Surrogate-model predictions

crystal & functional & remark & interface separation energy [J/m^2] \\
\hline
Ar(110)/CuGaS$_{2}$(110) & surrogate r2SCAN+rVV10 & - & 0.2 \\
TiSi$_{2}$(021) [Cmcm]/Pm(0001) & surrogate r2SCAN+rVV10 & - & 2.8 \\
Pt$_{2}$Si(101)/Nb$_{2}$Se(001) & surrogate r2SCAN+rVV10 & - & 1.7 \\
ZrH$_{2}$(101)/Nb$_{5}$Si$_{3}$(101) & surrogate r2SCAN+rVV10 & - & 2.6 \\
SrMoO$_{4}$(112)/LuNbO$_{4}$(010) & surrogate r2SCAN+rVV10 & - & 1 \\
Pm-3m LaB6(111) on Pm-3m Ni3Si(111) & surrogate r2SCAN+rVV10 & - & 2.7 \\
RuAs$_{2}$(001)/CuBr(110) & surrogate r2SCAN+rVV10 & - & 0.9 \\
Cu(100)/CsPbCl$_{3}$(100) & surrogate r2SCAN+rVV10 & this method failed a lab check: work of separation & 0.7 \\
ScGe$_{2}$(010)/TmAu(110) & surrogate r2SCAN+rVV10 & - & 2.4 \\
P63/mmc Tc(10-11) on C2/m TaTe2(20-1) & surrogate r2SCAN+rVV10 & - & 1.7 \\
BaCu$_{4}$S$_{3}$(010)/Li$_{2}$S(111) & surrogate r2SCAN+rVV10 & - & 0.5 \\
KTbS$_{2}$(10-14)/InP(100) & surrogate r2SCAN+rVV10 & - & 0.7 \\